Estimated by a model fitted to DFT

{"compound": "Si3Ge (110) [diamond structure (100)] with a BiOBr (001) overlayer", "method": "estimated r²SCAN+rVV10", "work per unit area to separate the interface into two free surfaces [J m-2]": 0.3}
{"compound": "BAs (100) with an AgCd2GaS4 (100) overlayer", "method": "estimated r²SCAN+rVV10", "work per unit area to separate the interface into two free surfaces [J m-2]": 1.2}
{"compound": "CuGaO2 (01-12) with a CoGa3 (001) overlayer", "method": "estimated r²SCAN+rVV10", "remark": "this method failed a lab check: work of separation", "work per unit area to separate the interface into two free surfaces [J m-2]": 1.4}
{"compound": "P63/mmc PtSn(10-10) on P4/mbm Ta3B2(111)", "method": "estimated r²SCAN+rVV10", "work per unit area to separate the interface into two free surfaces [J m-2]": 2.9}
{"compound": "AgInSe2 (103) with a Hf (0001) overlayer", "method": "estimated r²SCAN+rVV10", "remark": "this method failed a lab check: work of separation", "work per unit area to separate the interface into two free surfaces [J m-2]": 2.7}
{"compound": "BaMg2As2 (10-11) with a CoPt (100) overlayer", "method": "estimated r²SCAN+rVV10", "remark": "this method failed a lab check: work of separation", "work per unit area to separate the interface into two free surfaces [J m-2]": 1.9}
{"compound": "Fm-3m Au(110) on Pmmn Ag3Sn(100)", "method": "estimated r²SCAN+rVV10", "work per unit area to separate the interface into two free surfaces [J m-2]": 2.1}
{"compound": "Nb2Se9 (001) with an Ag (110) overlayer", "method": "estimated r²SCAN+rVV10", "remark": "this method failed a lab check: work of separation", "work per unit area to separate the interface into two free surfaces [J m-2]": 0.8}